* rhombohedral PtCoO2(0001) grown on cubic Al(111), coincidence cell 2: ML-r2SCAN+rVV10 contact potential difference V_CPD 1.09 eV
* tetragonal Ni3P(110) grown on cubic Cu(110), coincidence cell 4: ML-r2SCAN+rVV10 contact potential difference V_CPD 0.35 eV
* P63/mmc PtSb(10-11) on Immm V3B4(001): ML-r2SCAN+rVV10 contact potential difference V_CPD 0.80 eV
* tetragonal Sn(110) grown on hexagonal Nb3Se4(10-10): ML-r2SCAN+rVV10 contact potential difference V_CPD 0.94 eV
* I4/mmm In(101) on R-3m Bi4Se3(0001): ML-r2SCAN+rVV10 contact potential difference V_CPD -0.51 eV
* hexagonal LaZn5(10-10) grown on orthorhombic CaTi2O4(001): ML-r2SCAN+rVV10 contact potential difference V_CPD 1.12 eV
* hexagonal CoSn(0001) grown on cubic Nb(110): ML-r2SCAN+rVV10 contact potential difference V_CPD -0.04 eV
* P63/mmc La(0001) on Fm-3m Ni(111): ML-r2SCAN+rVV10 contact potential difference V_CPD -1.61 eV
* monoclinic Ni3Sn4(001) grown on tetragonal Pt2Si(112): ML-r2SCAN+rVV10 contact potential difference V_CPD -0.92 eV
* cubic VN(100) grown on orthorhombic Ta3S2(010), coincidence cell 2: ML-r2SCAN+rVV10 contact potential difference V_CPD -1.15 eV
* P4/mmm TaRu(101) on Cmcm V2B3(111): ML-r2SCAN+rVV10 contact potential difference V_CPD -0.13 eV
* orthorhombic Co2Si(001) grown on cubic Au(111), coincidence cell 2: ML-r2SCAN+rVV10 contact potential difference V_CPD -0.49 eV
* rhombohedral B13C2(01-12) grown on orthorhombic ZrTe5(010): ML-r2SCAN+rVV10 contact potential difference V_CPD 0.44 eV
* cubic FeNi3(111) grown on orthorhombic MoGe2(100): ML-r2SCAN+rVV10 contact potential difference V_CPD 0.26 eV
* cubic Fe(100) grown on tetragonal Nb4N5(100), coincidence cell 2: ML-r2SCAN+rVV10 contact potential difference V_CPD 0.45 eV
* P63/mmc Ta2GaC(0001) on Pm-3m FeNi3(110): ML-r2SCAN+rVV10 contact potential difference V_CPD 0.67 eV